Estimated by a model fitted to DFT

{"formula": "full-Heusler Co2MnSn(111) covered by B32 LiGa(111)", "xc": "ML-predicted r²SCAN+rVV10", "separation work [J/m²]": 2.82}
{"formula": "orthorhombic TlF(100) covered by C49 ZrSi2(010)", "xc": "ML-predicted r²SCAN+rVV10", "remark": "this method failed a lab check: work of separation", "separation work [J/m²]": 1.44}
{"formula": "β-Co(100) covered by tetragonal MoSi2(001)", "xc": "ML-predicted r²SCAN+rVV10", "separation work [J/m²]": 4.07}
{"formula": "Pmmn Cu3Sn(100) on P4/mmm MnPt(110)", "xc": "ML-predicted r²SCAN+rVV10", "separation work [J/m²]": 2.92}